The following values are all machine-learning estimates of the named functional's results, rather than calculations or measurements. Some random noise has been added.

We report the ML-predicted HSE06 E_b (neutral defects, energy released on pairing) for the Ti(Si)-V(Si) complex in diamond cubic Si as 3.2 eV.
With exchange and correlation described by ML-predicted HSE06, the capture energy (drop in energy on adding one neutral interstitial to the neutral cluster) for the F interstitial held at the dopant-decorated vacancy NV in diamond cubic elemental silicon is about 2.9 eV.
The incremental binding energy (separate cluster and interstitial minus the combined complex, all neutral) that ML-predicted HSE06 assigns to the Pd interstitial added to a monovacancy with one Te substituted in its first shell in Si is 3.75 eV.
Using ML-predicted HSE06, we find that the binding energy (positive if they attract) (between neutral defects) for Mg on Ge's site next to Pt on Ge's site in zinc-blende SiGe (F-43m, an ordered alloy) is 0.71 eV.
In this work, the total cluster binding energy for the Be2Se2V cluster in elemental silicon-I (remark: all defects neutral) at the ML-predicted HSE06 level is 8.3 eV.
When interstitial Au attached to the vacancy-dopant cluster CV in diamond-cubic Ge is treated with ML-predicted HSE06, the attachment energy (one extra neutral interstitial joining a neutral cluster, positive if bound) is 4.8 eV.
For interstitial Mn next to interstitial O in diamond cubic Si (Fd-3m), we find the ML-predicted HSE06 binding energy (neutral defects, energy cost of separating the pair) to be 0.69 eV.
The ML-predicted HSE06 functional places the binding energy of the complex (positive = bound) for neutral defects for S_Ge-Ba_Ge in diamond-cubic germanium at about 2.7 eV.
For the binding energy Eb (positive = bound) for neutral defects of Bi on Ge's site next to interstitial F in diamond-cubic Ge (Fd-3m), ML-predicted HSE06 yields 1.5 eV.
For a vacancy whose nearest neighbours include two Ga in diamond cubic Si (Fd-3m) after capturing an extra Mn atom between lattice sites, the ML-predicted HSE06 interstitial binding energy (relative to the existing neutral cluster and a distant neutral interstitial, positive if bound) is 2.0 eV.
Estimated pairing energy (energy released on pairing) for neutral defects for Ag on Si's site next to Ge on Si's site in diamond cubic Si (Fd-3m) (ML-predicted HSE06): about 0.2 eV.
ML-predicted HSE06 | a complex of a Pd-for-Ge substitution and an Au interstitial defect (Pd_Ge–Auᵢ) in zincblende Si₀.₅Ge₀.₅ (chemically ordered alloy) | binding energy of the complex for neutral defects (> 0 is attractive) | 1.9 eV
